Rough figures, taken from calculations and perturbed at random

orthorhombic HfO2 (space group Pca2_1, no. 29), Si_Hf–La_Hf center
functional: approximate HSE06
binding energy (positive if they attract) (between neutral defects): 1.36 eV

wurtzite AlN, S_N–Ga_Al center
functional: approximate HSE06
binding energy (positive if they attract) (Ga_Al(0) + S_N(0) + e⁻ → Ga_Al–S_N(-1)): 0.16 eV

bixbyite In2O3 (space group Ia-3), N on O's site next to Sn on In's site
functional: approximate HSE06
binding energy (positive if they attract) (N_O(0) + Sn_In(+1) → N_O–Sn_In(+1)): 0.33 eV

α-GaN, Ga_i–Cd_Ga center
functional: approximate HSE06
binding energy (positive if they attract) (between neutral defects): 3.07 eV

diamond cubic Si (space group Fd-3m), Al on Si's site next to Ga on Si's site
functional: approximate HSE06
binding energy (positive if they attract) (between neutral defects): 0.69 eV